These calculated values have been blurred a little, so none is exact

approximate HSE06 predicts that N at a site normally held by O paired with C on the O sublattice at nearest-neighbour distance in α-Al2O3 (space group R-3c) (remark: the host may rearrange around C_O–N_O(+3)) has a complex binding energy for total charge +3 of 3.61 eV. approximate HSE06 gives an extra F atom between lattice sites adjacent to a single Sn atom replacing Hf in monoclinic HfO2 (space group P21/c) (remark: Sn_Hf–F_i can rearrange into a lower defect; F_i can rearrange into a lower defect) a binding energy (Fermi level at the conduction band's bottom) of -0.16 eV. approximate HSE06 gives a complex of the Sc_Si substitutional defect and an empty Si lattice site at nearest-neighbour separation in 4H-SiC (remark: Sc_Si–v_Si(-2) can rearrange into a lower defect; Sc_Si–v_Si can rearrange into a lower defect; v_Si can rearrange into a lower defect) a binding energy (positive if they attract) (Sc_Si(-1) + v_Si(-1) → Sc_Si–v_Si(-2)) of -0.39 eV. approximate HSE06 gives a vacancy on the Zr sublattice directly beside Hf occupying one Zr site in monoclinic ZrO2 (space group P21/c) (remark: the host may rearrange around Hf_Zr–v_Zr(0); Hf_Zr–v_Zr can rearrange into a lower defect; the host may rearrange around v_Zr(0); v_Zr can rearrange into a lower defect) a binding energy for Hf_Zr(0) + v_Zr(0) → Hf_Zr–v_Zr(0) of 0.01 eV.